These calculated values have been blurred a little, so none is exact

{"compound": "4H-SiC", "space_group": "P63mc", "system": "S on C's site next to Sc on Si's site", "method": "approximate HSE06 hybrid DFT", "E_b for S_C²⁺ + Sc_Si⁻ → (S_C-Sc_Si)⁺ (> 0 is attractive) [eV]": 2.02}
{"compound": "wurtzite GaN", "system": "Al_Ga-As_N pair", "method": "approximate HSE06 hybrid DFT", "E_b for Al_Ga⁰ + As_N⁺ → (Al_Ga-As_N)⁺ (> 0 is attractive) [eV]": -0.11}